Every entry in this file is a machine-learned estimate of what the listed functional would return, not a calculated or measured result. Some random noise has been added.

Note that the estimated HSE06 pairing energy (neutral pair from neutral constituents, positive means attraction) for In on Al's site next to interstitial Ta in wurtzite AlN (P63mc) is 0.6 eV.
Estimated HSE06 puts the Eb for neutral defects (isolated defects minus complex) for F on Sb's site next to interstitial Na in zinc-blende GaSb (F-43m) at about 1.05 eV.
The estimated HSE06 binding energy (positive if they attract) (between neutral defects) for the (Li_i + V_O) complex in wurtzite BeO (P6_3mc) is about 1.7 eV.
In the estimated HSE06 description of a defect pair of a boron-for-zinc substitution and an oxygen-site vacancy in B4 ZnO, the binding energy (positive if they attract) (between neutral defects) is 0.1 eV.
With estimated HSE06, the E_b for neutral pair from neutral constituents (isolated defects minus complex) for a pair made of a substitutional phosphorus impurity at the carbon site and a substitutional sodium impurity at the silicon site (P_C–Na_Si) in 4H-SiC is about 3.2 eV.
Note that the estimated HSE06 complex binding energy for neutral pair from neutral constituents (isolated defects minus complex) for the (Li_Al–Re_Al) defect complex in alpha-aluminium oxide is 3.0 eV.
Density functional theory with estimated HSE06 puts the Eb (neutral pair from neutral constituents, positive = bound) for a defect pair of interstitial B and an Au substitutional on Y in cubic yttrium sesquioxide (Ia-3, #206) at 6.9 eV.
Using estimated HSE06, we find that the pairing energy for neutral defects (energy released on pairing) for Ag on Si's site next to Mo on Si's site in 4H-SiC (P63mc) is 1.1 eV.
For the B-Bi pair (B(i)–Bi(O)) in baddeleyite (zirconium oxide), the binding energy E_b (neutral defects, isolated defects minus complex) at the estimated HSE06 level of theory is about 1.3 eV.
The binding energy (positive if they attract) (between neutral defects) for the H interstitial adjacent to a Ru substitutional on Sn in α-SnO (P4/nmm), according to estimated HSE06, is 2.0 eV.
Note on O on As's site next to O on As's site in cubic BAs (F-43m): binding energy of the complex (neutral defects, positive if bound) with estimated HSE06 is 1.1 eV.
The estimated HSE06 functional places the binding energy Eb for neutral defects (positive means attraction) for a defect pair of an oxygen-on-selenium substitution and a tellurium-on-selenium substitution in zinc-blende ZnSe at 0.4 eV.
As for a vacancy of Cu next to Ba on Cu's site in Cu2O (Pn-3m), the binding energy (positive if they attract) (between neutral defects) with estimated HSE06 comes out at 2.8 eV.
